{"compound": "K2Sr8Te9", "space_group": "P4/nmm, tetragonal", "method": "ML-r²SCAN", "ΔH_f [eV per atom]": -1.88}
{"compound": "amorphous Al59Sc21Te20 oxide", "method": "ML-r2SCAN+rVV10", "remark": "a learned potential made the glass", "density [g/cm³]": 3.96}
{"compound": "C17H20Cl2O", "space_group": "P1, triclinic", "method": "ML-r2SCAN+rVV10", "predicted band gap E_g [eV]": 3.74}
{"compound": "Fr2NaAlAs2", "space_group": "Ibam, orthorhombic", "method": "ML-r2SCAN+rVV10", "remark": "without LO-TO splitting", "highest optical phonon frequency at Γ [1/cm]": 310}